Estimates, from a fitted model

ML-estimated room-temperature thermal conductivity [W/(m K)]
HfNiSb 11.0
SrCuAs<sub>2</sub> 10.0
IrPt<sub>2</sub> 74
CdPSnAs 4.52
Mn0.8Cu0.2WO4 2.94
MoNaO<sub>6</sub>Ca<sub>3</sub> 2.58
MnPS<sub>2.92</sub>Se<sub>0.08</sub> (C2/m, monoclinic) 4.96
Cs<sub>3</sub>Na<sub>4</sub>Nd<sub>3</sub>S<sub>2</sub>Te<sub>6</sub> 0.59
Ge<sub>0.73</sub>Eu<sub>0.27</sub>O<sub>1.925</sub> 4.67
NaSnS<sub>2</sub> 3.01
Gd<sub>2</sub>Ta<sub>2</sub>Al<sub>2</sub>Si<sub>2</sub>O<sub>15</sub> 2.45
LaAsSe<sub>3</sub> (Pnma, orthorhombic) 0.74
Se<sub>3</sub>Sr 1.16
InAg<sub>3</sub>S<sub>4</sub> 2.96
AgTaSe<sub>2</sub> 4.80
LiCr<sub>5</sub>Se<sub>8</sub> 1.97
SnCu<sub>3</sub>P<sub>7</sub> 3.26
Cs<sub>2</sub>Li<sub>3</sub>Ga<sub>3</sub>Fe<sub>2</sub>S<sub>10</sub> 1.70
Nb<sub>4</sub>GeTe<sub>4</sub> 1.21
NiSb<sub>3</sub> 21.3
ZnAsS3 1.55
ZnSiPAs 11.7
HfCdF<sub>6</sub> 2.90
Cs4Sm2Ru2O9 1.67
RbAgI<sub>2</sub> 0.329
MnO<sub>3</sub>F 2.37
Cr<sub>1.91</sub>In<sub>0.09</sub>O<sub>3</sub> 9.9
BaMnP<sub>3</sub> 2.41
Yb<sub>0.01</sub>Sc<sub>0.99</sub>AuO<sub>3</sub> 5.9
CeS7W2Y 2.27
Cs<sub>2</sub>SnPd<sub>3</sub>Br<sub>10</sub> 0.451
AsIr<sub>3</sub>Rh<sub>2</sub> 15.3